an ML model of a learned potential predicts that Ge–As–Se glass (4 at.% Ge, 6 at.% As and 90 at.% Se) has a ρ of 4.06 g/cm³. an ML model of a learned potential gives SiAlTiLaO<sub>x</sub> glass (Si:Al:Ti:La = 55:25:12:8) a ρ of 2.76 g/cm³. an ML model of a learned potential gives amorphous Sc62Sb38 oxynitride with 40% N a ρ of 4.58 g/cm³. an ML model of a learned potential gives Ge–Te–Se glass (46 at.% Ge, 40 at.% Te and 14 at.% Se) a ρ of 5.22 g/cm³. an ML model of a learned potential gives Ga–Se glass (24 at.% Ga and 76 at.% Se) a ρ of 4.40 g/cm³. an ML model of a learned potential predicts that Si-Sc-Al-O-N glass (cation ratio Si:Sc:Al = 72:14:14, N/(N+O) = 0.34) has a ρ of 2.79 g/cm³. an ML model of a learned potential predicts that Ge–Sb–Te–S glass (17 at.% Ge, 26 at.% Sb, 44 at.% Te and 13 at.% S) has a ρ of 5.39 g/cm³. an ML model of a learned potential predicts that Ge–As–Te glass (3 at.% Ge, 11 at.% As and 86 at.% Te) has a ρ of 5.70 g/cm³. an ML model of a learned potential predicts that In–Ge–Se–S glass (14 at.% In, 40 at.% Ge, 35 at.% Se and 11 at.% S) has a ρ of 4.75 g/cm³. an ML model of a learned potential gives amorphous Ge81Mg19 oxide a ρ of 3.35 g/cm³. an ML model of a learned potential predicts that Te–Se glass (78 at.% Te and 22 at.% Se) has a ρ of 5.58 g/cm³. an ML model of a learned potential predicts that amorphous As11Sb23S66 has a ρ of 3.52 g/cm³.